ML estimates for possibly hypothetical materials (not first-principles results):

Task: estimate the ML-r2SCAN on a learned potential's paths result for vacancy-mediated oxygen self-diffusion in In₂SrGeO₆ in Iba2 (ion charge: -2, path: the easiest).
Answer: migration barrier 0.68 eV

Task: estimate the ML-r2SCAN on a learned potential's paths result for vacancy-mediated oxygen self-diffusion in O₃SnC in Pm3̄m (path: the easiest).
Answer: migration barrier 0.35 eV

Task: estimate the ML-r2SCAN on a learned potential's paths result for vacancy-mediated barium self-diffusion in BTO in Imma (ion charge: 2, path: the easiest).
Answer: migration barrier 4.32 eV

Q: What does ML-HSE06 on a learned potential's paths give for vacancy-mediated yttrium self-diffusion in yttrium hafnate in I4₁/amd (ion charge: 3, path: the easiest)?
A: The migration barrier is 2.08 eV.

Task: estimate the ML-HSE06 on a learned potential's paths result for diffusion of interstitial tellurium in CdGe₃Te₄ in P1 (path: the easiest).
Answer: migration barrier 0.29 eV

Task: estimate the ML-r2SCAN on a learned potential's paths result for diffusion of interstitial strontium in VSr₅N₅ in Pbcm (ion charge: 2, path: the easiest).
Answer: migration barrier 0.34 eV

Task: estimate the ML-r2SCAN on a learned potential's paths result for B migration by the vacancy mechanism in HoAlB12 in P4/mbm (path: the easiest).
Answer: migration barrier 0.96 eV

Task: estimate the ML-r2SCAN on a learned potential's paths result for vacancy-mediated indium self-diffusion in indium vanadate in Cmcm (ion charge: 3, path: the easiest).
Answer: migration barrier 1.97 eV

Q: What does ML-r2SCAN on a learned potential's paths give for vacancy-mediated titanium self-diffusion in Al₈Ti₉B₁₂ in P3̄m1 (path: the easiest)?
A: The migration barrier is 3.20 eV.

Q: What does ML-r2SCAN on a learned potential's paths give for diffusion of interstitial silicon in Ta₈PtSi₈ in Pnma (path: the easiest)?
A: The migration barrier is 1.11 eV.

Task: estimate the ML-r2SCAN on a learned potential's paths result for Sr migration by the interstitial mechanism in Sr5ScZn4 in P4/mmm (path: the easiest).
Answer: migration barrier 0.13 eV

Task: estimate the ML-HSE06 on a learned potential's paths result for vacancy-mediated magnesium self-diffusion in MgGeSe₃ in R3̄ (ion charge: 2, path: the easiest).
Answer: migration barrier 0.92 eV

Q: What does ML-r2SCAN on a learned potential's paths give for C migration by the interstitial mechanism in V4CrC4 in I4/m (path: the easiest)?
A: The migration barrier is 1.20 eV.

Task: estimate the ML-HSE06 on a learned potential's paths result for Ga migration by the vacancy mechanism in GaNbO4 in C2/m (charge: 3, path: the easiest).
Answer: migration barrier 1.53 eV

Task: estimate the ML-HSE06 on a learned potential's paths result for diffusion of interstitial silver in MgAg₂SiSe₂S₂ in C2 (ion charge: 1, path: the easiest).
Answer: migration barrier 0.12 eV

Q: What does ML-r2SCAN+U on a learned potential's paths give for F migration by the interstitial mechanism in Sr2NiF6 in P42/mnm (charge: 1, path: the easiest)?
A: The migration barrier is 0.34 eV.